Estimates for ideal, clean interfaces

| crystal | functional | remark | result |
|---|---|---|---|
| film of hexagonal RhTe(10-11) on cubic ZrIr<sub>3</sub>(100) | surrogate r2SCAN+rVV10 | - | separation work 3.21 J/m^2 |
| P42/mnm MoO2(100) on P4/mmm NbRu(101) | surrogate r2SCAN+rVV10 | - | separation work 2.77 J/m^2 |
| Al<sub>3</sub>Sc(111) on YB<sub>2</sub>(10−11) | surrogate r2SCAN+rVV10 | this method has passed no lab check, and failed one on pairs that react | ideal work of separation (W<sub>sep</sub>) 2.44 J/m^2 |
| film of orthorhombic NiGe(001) on orthorhombic Sr<sub>2</sub>PdO<sub>3</sub>(001) | surrogate r2SCAN+rVV10 | this method failed a lab check: work of separation | separation work 1.1 J/m^2 |
| film of trigonal SrMg<sub>2</sub>Bi<sub>2</sub>(0001) on hexagonal Li<sub>3</sub>P(10-10) | surrogate r2SCAN+rVV10 | - | separation work 0.74 J/m^2 |
| film of orthorhombic PtGe(001) on orthorhombic V<sub>6</sub>Si<sub>5</sub>(110) | surrogate r2SCAN+rVV10 | - | separation work 2.83 J/m^2 |
| Immm V3B4(001) on Pm-3m Ba3SnO(110) | surrogate r2SCAN+rVV10 | - | separation work 1.3 J/m^2 |
| film of hexagonal Tm(0001) on cubic RuAl(100) | surrogate r2SCAN+rVV10 | - | separation work 5.09 J/m^2 |
| film of hexagonal ThIr<sub>5</sub>(10-10) on tetragonal TiAl<sub>3</sub>(001) | surrogate r2SCAN+rVV10 | - | separation work 4.77 J/m^2 |
| film of orthorhombic Na<sub>2</sub>PtO<sub>2</sub>(001) on SnSe(010) (Cmcm) | surrogate r2SCAN+rVV10 | - | separation work 0.48 J/m^2 |
| film of cubic LaMg<sub>2</sub>(111) on cubic NdSb(100) | surrogate r2SCAN+rVV10 | - | separation work 1.28 J/m^2 |
| film of TiSi<sub>2</sub>(001) (Fddd) on orthorhombic CaBr<sub>2</sub>(100) | surrogate r2SCAN+rVV10 | this method failed a lab check: work of separation | separation work 0.58 J/m^2 |
| film of cubic VN(100) on cubic RbAu(110) | surrogate r2SCAN+rVV10 | this method failed a lab check: work of separation | separation work 0.72 J/m^2 |
| P63/mmc ScTe(10-10) on P63/mmc YSF(0001) | surrogate r2SCAN+rVV10 | this method failed a lab check: work of separation | separation work 0.85 J/m^2 |
| film of orthorhombic Ru<sub>5</sub>Si<sub>3</sub>(010) on orthorhombic AlGaN<sub>2</sub>(100) [wurtzite (11-20)] | surrogate r2SCAN+rVV10 | this method failed a lab check: work of separation | separation work 2.39 J/m^2 |
| P6/mmm NbAu2(10-11) on R-3m Sb2Te2Se(0001) | surrogate r2SCAN+rVV10 | this method failed a lab check: work of separation | separation work 1.12 J/m^2 |
| film of cubic Cu<sub>3</sub>Au(110) on orthorhombic Cu<sub>3</sub>Sn(100) | surrogate r2SCAN+rVV10 | - | separation work 2.47 J/m^2 |
| film of tetragonal CoGa<sub>3</sub>(111) on hexagonal HfB<sub>2</sub>(10-11) | surrogate r2SCAN+rVV10 | - | separation work 2.75 J/m^2 |
| film of monoclinic Ni<sub>3</sub>Sn<sub>4</sub>(100) on cubic Na(100) | surrogate r2SCAN+rVV10 | - | separation work 1.37 J/m^2 |
| film of tetragonal Gd<sub>2</sub>BiO<sub>2</sub>(101) on orthorhombic PdGe(011) | surrogate r2SCAN+rVV10 | - | separation work 1.15 J/m^2 |
| film of cubic GdSb(100) on cubic LaPd<sub>3</sub>(111) | surrogate r2SCAN+rVV10 | - | separation work 1.96 J/m^2 |
| film of rhombohedral B<sub>13</sub>C<sub>2</sub>(0001) on cubic NbRh<sub>3</sub>(110) | surrogate r2SCAN+rVV10 | - | separation work 4.35 J/m^2 |
| P4/mbm Ta3B2(111) on P4/mbm Nb3Si2(100) | surrogate r2SCAN+rVV10 | - | separation work 4.72 J/m^2 |
| film of monoclinic TiS<sub>3</sub>(101) on orthorhombic K<sub>2</sub>PtS<sub>2</sub>(001) | surrogate r2SCAN+rVV10 | - | separation work 0.41 J/m^2 |